# Machine-learning estimates for known or invented materials (not calculations)

According to ML-r2SCAN+U, the (100) surface plane of strontium oxide (SrO) in Fm-3m, no. 225 has a valence band maximum below the vacuum level of 3.86 eV.
At the ML-r2SCAN meta-GGA level, the HfN–CdS(10-10) interface shows a specific interfacial energy of 0.37 J/m².
At the ML-r2SCAN meta-GGA level, amorphous Bi/Ti-doped Ta2O5 (17 cation % Bi and 4 cation % Ti) (remark: a learned potential made the glass) shows a static dielectric constant ε0 of 21.4.
According to ML-r2SCAN+rVV10, Fe(110) on baddeleyite-type ZrO2(−111) (remark: this method failed a lab check) has a work of interfacial separation per unit area of 1.69 J/m².
At the ML-r2SCAN+rVV10 level, La6P2TeO3 in C2/m shows a shear modulus of 43.0 GPa.
At the ML model of a dielectric-dependent hybrid+SOC level, BaZr0.5Sn0.5O3/LaSc0.25Lu0.75O3 on CaSnO3(001) (remark: this method failed a lab check) shows an Ev(first layer) - Ev(second layer) of -1.07 eV.
According to ML-r2SCAN with HSE06 band edges, HfOs on Si(111), with segregated S (remark: this method failed a lab check) has an electron barrier height of 0.37 eV.
According to ML-HSE06+SOC, the In0.3125Al0.4375Ga0.25N/InxAl1−xN (x = 0.3125) interface on GaN(10−10) (remark: this method failed a lab check) has an Ev(first layer) - Ev(second layer) of 0.09 eV.
At the ML-r2SCAN+rVV10 with HSE06 band edges level, monolayer SnSe2 on 1T-TaS2 (remark: this method failed a lab check) shows an electron barrier height of 0.29 eV.
According to ML-r2SCAN with hybrid band edges, the a-ScTaO4/GaN insulator-semiconductor interface (remark: a learned potential made the glass; this method failed a lab check) has a conduction band offset (insulator minus the semiconductor) of 1.59 eV.
According to ML-r2SCAN meta-GGA, CaSr on amorphous HfO2 with 7 O/nm² between them (remark: a learned potential made the glass; this method failed a lab check) has an effective work function of the metal on the dielectric of 3.32 eV.
According to ML-r2SCAN meta-GGA, the TiPt8–4H-SiC(0001) interface has a specific interfacial energy of 0.06 J/m².
At the ML-r2SCAN meta-GGA level, the HfGe2O6(11-20) surface in P3c1, no. 158 shows an E_surf of 1.30 J/m².
At the ML-DFT (PBEsol) level, Ni2HfGa in P63/mmc shows a compression modulus of 178 GPa.
According to ML-r2SCAN meta-GGA, amorphous La50Sc42Cu8 oxide (remark: a learned potential made the glass) has a per-atom formation energy of -3.32 eV per atom.
According to ML-r2SCAN+rVV10, a-Mg16Si11.5In9Ga4.5O59.1 (remark: a learned potential made the glass) has an energy of formation ΔEf of -2.59 eV per atom.